Surrogate-model predictions

| crystal | symmetry | system | functional | remark | result |
|---|---|---|---|---|---|
| 4H-SiC | P63mc | F on C's site next to O on Si's site | ML-DFT-HSE06 | shallow levels aren't counted | E$_{CBM}$ - E(0/+1) 0.86 eV |
| C | Fd-3m | O on C's site next to interstitial vanadium (V, which isn't a vacancy) | ML-estimated DFT-HSE06 | shallow levels aren't counted | E$_{CBM}$ - E(+1/+2) 5.09 eV |
| monoclinic zirconium dioxide | P2$_{1}$/c, monoclinic | Sn-W pair (SnZr–WZr) | estimated DFT-HSE06 | shallow levels aren't counted | E$_{CBM}$ - E(−2/0) 1.04 eV |
| diamond cubic silicon | - | C-Mn pair (C$_{\mathrm{i}}$–Mn$_{\mathrm{i}}$) | ML-DFT-HSE06 | shallow levels aren't counted | E$_{CBM}$ - E(−1/0) 0.1 eV |
| α-quartz SiO2 | P3221 | Be on Si's site next to interstitial F | ML-estimated DFT-HSE06 | shallow levels aren't counted | E$_{CBM}$ - E(0/+1) 7.04 eV |
| baddeleyite-type hafnia | - | N-Na pair (N$_{\mathrm{O}}$–Na$_{\mathrm{i}}$) | estimated DFT-HSE06 | shallow levels aren't counted | E$_{CBM}$ - E(+3/+5) 4.47 eV |
| cubic indium(III) oxide | - | Hf-N pair (Hf$_{\mathrm{In}}$–N$_{\mathrm{i}}$) | ML-DFT-HSE06 | shallow levels aren't counted | E$_{CBM}$ - E(0/+1) 0.94 eV |
| wurtzite aluminum nitride | P6$_{3}$mc, hexagonal | Fe-Mn pair (Fe$_{\mathrm{Al}}$–Mn$_{\mathrm{i}}$) | ML-DFT-HSE06 | shallow levels aren't counted | E$_{CBM}$ - E(+1/+2) 3.93 eV |
| zinc-blende ZnSe | - | Hf-Zr pair (HfZn–ZrZn) | estimated DFT-HSE06 | shallow levels aren't counted | E$_{CBM}$ - E(+1/+2) 0.55 eV |
| hexagonal La2O3 | P-3m1 | Ni on La's site next to a vacancy of La | estimated DFT-HSE06 | shallow levels aren't counted | E$_{CBM}$ - E(−4/−2) 3.53 eV |